According to ML-r2SCAN+rVV10, the Cd(0001)–N-terminated ε-TaN-structured TaN(11−21) interface (remark: this method failed a lab check) has a work of separation of 1.3 J/m².
At the ML-r²SCAN level, BaLa2Pt9 [R-3m] shows an estimated band gap of 0.0 eV.
At the ML-r2SCAN+U level, Na4Mn3O8 [C2/m] shows an estimated band gap of 1.9 eV.
At the ML-r2SCAN+rVV10 level, glassy HfO2–SiO2–Nb2O5 (68.9 mol% HfO2, 21.9 mol% SiO2, 9.3 mol% Nb2O5) (remark: a learned potential made the glass) shows a density of 7.0 g/cm³.